# Predictions of a model fitted to DFT

We ran ML-r2SCAN+rVV10 with HSE06 band edges on Mg(Cu) in Cu2CdSiTe4 (space group I-42m) (in the growth that favours it most) (remark: further charges may be stable) and found that its formation energy (charge 0, Fermi level at VBM) is 1.5 eV. We ran ML-r2SCAN with HSE06 band edges on Sb vacancy in BiSb5O12 (space group R-3m) (in the growth that favours it most) (remark: further charges may be stable) and found that its formation energy (charge 0, Fermi level at VBM) is 5.5 eV. We ran ML-r2SCAN with HSE06 band edges on Cl on S's site in ScZnBiS4 (space group Pnma) (in the growth that favours it most) (remark: further charges may be stable) and found that its formation energy (charge 0, Fermi level at VBM) is 1.2 eV. We ran ML-r2SCAN with HSE06 band edges on Ag vacancy in TlAg2GaS4 (space group I-4) (in the growth that favours it most) (remark: further charges may be stable) and found that its formation energy (charge 0, Fermi level at VBM) is 1.0 eV. We ran ML-r2SCAN with HSE06 band edges on La on Hg's site in AgCuHgGeS4 (space group I-4) (in the growth that favours it most) (remark: further charges may be stable) and found that its formation energy (charge 0, Fermi level at VBM) is 1.6 eV. When O on F's site in GaAlF6 (space group R-3) (in the growth that favours it most) is calculated with ML-r2SCAN with HSE06 band edges (remark: further charges may be stable), the formation energy (charge 0, Fermi level at VBM) is 2.0 eV. When C(P) in PtP2 (space group P2_1/c) (in the growth that favours it most) is calculated with ML-r2SCAN with HSE06 band edges (remark: further charges may be stable), the formation energy (charge 0, Fermi level at VBM) is 3.0 eV. When S(F) in BaSb2F12 (space group P-1) (in the growth that favours it most) is calculated with ML-r2SCAN+rVV10 with HSE06 band edges (remark: further charges may be stable), the formation energy (charge 0, Fermi level at VBM) is 1.9 eV. We ran ML-r2SCAN+rVV10 with HSE06 band edges on V(Ra) in Ra2AlSiP (space group P2_1/m) (in the growth that favours it most) (remark: further charges may be stable) and found that its formation energy (charge 0, Fermi level at VBM) is 3.2 eV. When Cr(Ga) in ordered CuGaTe1.5S0.5 (space group C2) (in the growth that favours it most) is calculated with ML-r2SCAN+rVV10 with HSE06 band edges (remark: further charges may be stable), the formation energy (charge 0, Fermi level at VBM) is 1.1 eV. We ran ML-r2SCAN with HSE06 band edges on Y(Ca) in MgCaTeS (space group P3m1) (in the growth that favours it most) (remark: further charges may be stable) and found that its formation energy (charge 0, Fermi level at VBM) is 0.7 eV. We ran ML-r2SCAN+rVV10 with HSE06 band edges on Cl(Se) in Se (space group P3_121) (in the growth that favours it most) (remark: further charges may be stable) and found that its formation energy (charge 0, Fermi level at VBM) is 1.4 eV. When Te(Cd) in Cu2CdSnS4 (space group I-42m) (in the growth that favours it most) is calculated with ML-r2SCAN with HSE06 band edges (remark: further charges may be stable), the formation energy (charge 0, Fermi level at VBM) is 1.7 eV. When N(Se) in Cu3VSe4 (space group P-43m) (in the growth that favours it most) is calculated with ML-r2SCAN with HSE06 band edges (remark: further charges may be stable), the formation energy (charge 0, Fermi level at VBM) is 2.4 eV. We ran ML-r2SCAN with HSE06 band edges on Ga(In) in ZrAuIn (space group F-43m) (in the growth that favours it most) (remark: further charges may be stable) and found that its formation energy (charge 0, Fermi level at VBM) is 0.2 eV. When Fe(Cd) in CdSe (space group P6_3mc) (in the growth that favours it most) is calculated with ML-r2SCAN+rVV10 with HSE06 band edges (remark: further charges may be stable), the formation energy (charge 0, Fermi level at VBM) is 0.4 eV. We ran ML-r2SCAN with HSE06 band edges on In(S) in AgInS2 (space group I-42d) (in the growth that favours it most) (remark: further charges may be stable) and found that its formation energy (charge 0, Fermi level at VBM) is 2.9 eV. When P on Si's site in Ag2MgSiSe3S (space group Cm) (in the growth that favours it most) is calculated with ML-r2SCAN with HSE06 band edges (remark: further charges may be stable), the formation energy (charge 0, Fermi level at VBM) is 1.6 eV. We ran ML-r2SCAN with HSE06 band edges on H(i) in ordered AgSn0.5Ge0.5Se2 (space group I-42m) (in the growth that favours it most) (remark: further charges may be stable) and found that its formation energy (charge 0, Fermi level at VBM) is 1.6 eV. When V(Ba) in Ba2Bi2Se5 (space group P-3m1) (in the growth that favours it most) is calculated with ML-r2SCAN+rVV10 with HSE06 band edges (remark: further charges may be stable), the formation energy (charge 0, Fermi level at VBM) is 1.4 eV. When Ba(Cs) in CsTmS2 (space group R-3m) (in the growth that favours it most) is calculated with ML-r2SCAN+rVV10 with HSE06 band edges (remark: further charges may be stable), the formation energy (charge 0, Fermi level at VBM) is 0.9 eV. When H(i) in CuGaO2 (space group R-3m) (in the growth that favours it most) is calculated with ML-r2SCAN with HSE06 band edges (remark: further charges may be stable), the formation energy (charge 0, Fermi level at VBM) is 1.7 eV. We ran ML-r2SCAN with HSE06 band edges on Fe on Sb's site in TmPtSb (space group F-43m) (in the growth that favours it most) (remark: further charges may be stable) and found that its formation energy (charge 0, Fermi level at VBM) is 2.3 eV. We ran ML-r2SCAN+rVV10 with HSE06 band edges on Y(Bi) in YBi3Te6 (space group P2_1/m) (in the growth that favours it most) (remark: further charges may be stable) and found that its formation energy (charge 0, Fermi level at VBM) is 0.1 eV.